formula, symmetry, case, theory, result
K2Pt(OH)6, "P-3, No. 147", -, ML-r2SCAN + spin-orbit coupling, band gap Eg including spin-orbit coupling (r2SCAN) 3.02 eV
Ca2In2O5, Pnma, neutral O vacancy, ML-r2SCAN+U, vacancy-induced change in total magnetic moment 0.000 μ_B
Mg2Fe3Ni3GeRhO13, "P-1, No. 2", at 300 K, ML-r2SCAN+U, lattice thermal conductivity 17.2 W m⁻¹ K⁻¹
Na3Y2ScO6, "R-3m, No. 166", -, ML-DFT-HSE06, ρ 4.03 g cm⁻³
LaCo2As2, "I4/mmm, No. 139", -, ML-DFT-r2SCAN, transverse wave speed cT 2.66 km s⁻¹
In4Ni9Ge4, "Ama2, No. 40", -, ML-DFT-r2SCAN, net magnetic moment μ 0.000 Bohr magnetons per atom
Ag2AlSi3, "Amm2, No. 38", -, ML-DFT-r2SCAN, imaginary dielectric function ε2 (interband only) at 2 eV 17.9
Sr2Pt4Si3As, "P-4m2, No. 115", -, ML-DFT-r2SCAN, imaginary dielectric function ε2 (interband only) at 1 eV 35.5
film of tetragonal GeO2(110) on orthorhombic Bi2SiO5(110), -, -, ML-r2SCAN+rVV10 with HSE06 band edges, conduction band discontinuity ΔEc (positive if higher in GeO2) -1.20 eV
C12Li24CoBr18O10, "P-1, No. 2", -, ML-r2SCAN+rVV10, electron effective mass for density of states calculations 11.6 m_0
YBiO2S, P21/m, -, ML-r2SCAN shifted to the HSE06 gap, birefringence Δn at 589 nm 0.141
Sr2Ag2Ga, "Fmm2, No. 42", -, ML-DFT-r2SCAN, optical absorption per unit volume of a small spherical particle in water between 400 and 700 nm 34.5 μm²/μm³